Properties predicted by machine learning:

Calculations on V4GeAu2CO16 [#166] with ML-r2SCAN yield a Curie–Weiss temperature of -1 K.
Calculations on Na3Ca2PbF9 [P-3m1] with ML-r2SCAN yield an ab-plane hole mass of 6.0 m_0.
Calculations on Rb2Cr(SeO3)2 [#166] with ML-r2SCAN+SOC yield a CB spin splitting of 0.0 meV.
With ML-r2SCAN, we obtain for NiCu3Zn4 [#139] a minimum unscreened plasma frequency of 7.41 eV.
With ML-r2SCAN, we obtain for Gd7InNb8O32 [#5] (at a temperature of 300 K) a median speed of heat-carrying phonons of 2.66 km/s.
Calculations on C13H14BrNO [P-1] with ML-r2SCAN yield a vibrational Helmholtz energy A_vib at 298 K of 191 meV per atom.
Calculations on Al3CuGa2 [P4/mmm] with ML-r2SCAN yield an ε2^inter(0.5 eV) of 146.
Calculations on the point defect Cd_Be in Be3CdS4 [#121] (at the defect's most favorable μ limit) with ML-r2SCAN+rVV10 with HSE06 band edges (remark: further charges may be stable) yield a defect formation energy at the valence band maximum (q = 0) of 0.40 eV.
With ML-r2SCAN, we obtain for Pt2SnAl2 [#11] an ε2^inter(0.75 eV) of 36.8.
With ML-r2SCAN+rVV10, against HSE06's band edges, we obtain for the point defect Bi_Te in ordered Mg0.25Cd0.75Te [#215] a deepest defect level measured from the nearest band edge of 0.88 eV.
With ML-r2SCAN, we obtain for BaCoAuRh2 [#129] a predicted Eg (with SOC) of 0.00 eV.
Calculations on In on Zn's site in Zn4Ta2O9 [P-3c1] with ML-r2SCAN, against HSE06's band edges yield a deepest defect level measured from the nearest band edge of 0.60 eV.
With ML-r2SCAN shifted to the HSE06 gap, we obtain for Cs3Sr2Mg4V3Te3O24 [#2] an optical absorption edge at 1 μm⁻¹ (direct transitions only) of 4.87 eV.
Calculations on Pr2NiHfO6 [#10] with ML-r2SCAN+U yield an energy separation to the next valence band of the same spin of 0.001 eV.
Calculations on Pb4Sc3BO14 [#166] with ML-r2SCAN shifted to the HSE06 gap yield a photovoltaic efficiency limit of a 0.5 μm film from direct optical transitions of 9.0 %.
With ML-r2SCAN, we obtain for SrCaCd4 [P6/mmm] an ε2^inter(0.5 eV) of 39.3.
With ML-r2SCAN, we obtain for Al3Ga2Sb3N2 [#160] an optical absorption per unit volume of a small spherical particle in water between 700 and 1350 nm of 2.12 μm²/μm³.
Calculations on TiP7O12 [#1] with ML-HSE06 yield a RI of 1.74.
Calculations on Na3AcY2S6 [#12] with ML-r2SCAN shifted to the HSE06 gap+SOC yield a predicted blueshift of the absorption onset from the bandgap of 0.481 eV.
Calculations on Th2SiC [P63/mmc] with ML-r2SCAN yield a magnetic moment per atom of 0.000 μ_B/atom.
Calculations on ordered RbTe0.5S1.5 [#14] with ML-r2SCAN+rVV10 yield a stiffness matrix element C12 of 8 GPa.
With ML-r2SCAN, we obtain for Cu6Sr2Nb [#189] an atomic volume of 18.9 Å^3/atom.
With ML-r2SCAN+SOC, we obtain for Rb2TeBr6 [P4/mnc] a CB spin splitting of 0.0 meV.
With ML-r2SCAN+rVV10, we obtain for Ga(010) on YTaO4(−111) (remark: this method failed a lab check) a work of adhesion (limited to the metal's work of cohesion) of 0.68 J/m^2.
Calculations on NaScSeS [#160] with ML-r2SCAN yield an E(VB) − E(VB−1) of 0.000 eV.
With ML-r2SCAN, we obtain for Sc8Sb7N [#216] a vibrational Helmholtz energy A_vib at 1000 K of -400 meV per atom.
With ML-r2SCAN+rVV10, we obtain for Cu2MoF4 [#111] a Debye temperature (ΘD) of 197 K.
With ML-r2SCAN, we obtain for Sc3Ru3AlSb2 [#189] a stiffness matrix element C44 of 78.0 GPa.
With ML-HSE06, we obtain for the point defect Mn_Sc in ScAgSe2 [#19] (remark: further charges may be stable) a transition level ε(0/-1) measured down from the CBM of 1.48 eV.
Calculations on Sr8PtCu2 [#12] with ML-r2SCAN yield a Fermi-level DOS including spin-orbit effects of 0.72 per eV per atom.
Calculations on Hf6GeBi3C [#12] with ML-r2SCAN yield a maximum phonon frequency of 589 cm⁻¹.
Calculations on the (001) surface of Na2HgSiO4 [Pmn21] (from the bulk band edges) with ML-HSE06 yield an EA of 2.67 eV.